Neural-network predictions for real and hypothetical materials (not calculations):

[ML-r²SCAN+rVV10 with HSE06 band edges] 1L SnO supported on CoSi2(111) (remark: this method failed a lab check): n-type Schottky barrier = 1.58 eV
[ML-DFT-r2SCAN] Au5O12Sr6(010) surface [#10]: workfunction = 3.47 eV
[ML-DFT-r2SCAN] GeInLa [#156]: plasma frequency = 1.53 eV
[ML-DFT-r2SCAN] CuPd(100) surface [#51]: workfunction = 4.95 eV
[ML-r²SCAN+rVV10 with HSE06 band edges] 1L PbI2 supported on Ti2CCl2 (remark: this method failed a lab check): n-type Schottky barrier = 0.56 eV
[ML-DFT-r2SCAN] IrNaO6Pt [#163], Na–Pt exchange defect, charge: 0: energy required to interchange two atoms on nearby lattice sites = 2.73 eV
[ML-DFT-r2SCAN] a-SiO2/RaO_x/a-HfO2 (3.6×10¹⁴ Ra atoms/cm² in the interlayer) (remark: a learned potential made the glass; this method failed a lab check; the HfO2 is largely crystalline): ΔVth = -1.120 V
[ML-DFT-r2SCAN] MoO5Tl4 [#14], temperature: 300: mean κ_lat at 300 K with no phonon–isotope scattering (r2SCAN phonon BTE) = 0.58 W/m·K
[ML-r²SCAN+rVV10 with HSE06 band edges] 1L MoSSe (Se side down) supported on Y(10-10) (remark: this method failed a lab check): n-type Schottky barrier = 0.72 eV
[ML-r²SCAN+rVV10] Ba2ZrS4(001) [I4/mmm]/InNbO4(010) [P2/c] interface (remark: this method failed a lab check): W_sep = 0.92 J/m^2
[ML-DFT-r2SCAN] SSe4Zn5(100) surface [#119]: surface energy γ = 0.44 J/m^2
[ML-r²SCAN+rVV10] Y6Sn4Sb3As4Se3 [C2/m]: shear modulus = 41.5 GPa
[ML-DFT-r2SCAN] Au3Ge5(100) surface [#215]: surface energy γ = 0.61 J/m^2
[ML-DFT-r2SCAN] La4N3(10-14) surface [#166]: surface energy γ = 0.73 J/m^2
[ML-r²SCAN+rVV10 with HSE06 band edges] Ar(110) [Fm-3m]/LiRhO2(0001) [R-3m] heterojunction: valence band lineup (film measured from the substrate) = -6.83 eV
[ML-HSE06 + SOC] GaP0.875As0.125/Ga0.875In0.125As, (001) orientation, at the in-plane lattice constant of GaAs (remark: this method failed a lab check): conduction band lineup (second layer measured from the first layer) = -0.23 eV
[ML-DFT-r2SCAN] SrSmNbSn4Os2 [Cm], neutral Os vacancy, Os-rich: E_form = 0.94 eV
[ML-HSE06 + SOC] InAs/InSb0.5As0.5, (110) orientation, at the in-plane lattice constant of InAs (remark: this method failed a lab check): conduction band lineup (second layer measured from the first layer) = 0.38 eV
[ML-DFT-r2SCAN] Sr2Pt [Pnma]: compression modulus = 33.0 GPa
[ML-r²SCAN+rVV10] H12Ni16O10 [#2]: formation energy = -0.60 eV/atom
[ML-r²SCAN+U+rVV10] CaMnO6SrTi [#79]: predicted bandgap = 1.60 eV
[ML-DFT-r2SCAN] FeSi2Sn3 [#62]: plasma frequency = 2.83 eV
[ML-r²SCAN with HSE06 band edges] MoB on H-terminated diamond(001) (remark: this method failed a lab check): n-type Schottky barrier = 4.91 eV
[ML-DFT-r2SCAN] Cu2Na2Se4U [#12], at a temperature of 300 K: lattice thermal conductivity κl in the absence of isotopic disorder = 1.22 W/m·K
[ML-r²SCAN+rVV10] glassy GeON (40.1 at.% Ge, 19.2 at.% O and 40.7 at.% N) (remark: a learned potential made the glass): material density = 4.68 g cm⁻³
[ML-DFT-HSE06] AuInMgS2 [#99]: electronic contribution to the dielectric constant = 6.64
[ML-r²SCAN with HSE06 band edges] ScAs on Si(001), with interfacial Ca (remark: this method failed a lab check): n-type Schottky barrier = 0.24 eV
[ML-r²SCAN+rVV10] amorphous Ge81Sc19 oxide (remark: a learned potential made the glass): material density = 3.94 g cm⁻³
[ML-r²SCAN+rVV10 with HSE06 band edges] 1L Sb2Te3 supported on Ca2N (remark: this method failed a lab check): n-type Schottky barrier = -0.28 eV
[ML-DFT-r2SCAN] BeCr6O8Te3 [#1]: plasma frequency = 2.10 eV
[ML-r²SCAN+rVV10 with HSE06 band edges] 1L GaSe supported on Ni(111) (remark: this method failed a lab check): n-type Schottky barrier = 0.86 eV
[ML-DFT-r2SCAN] Ge3NNb12(110) surface [#2]: surface energy γ = 2.17 J/m^2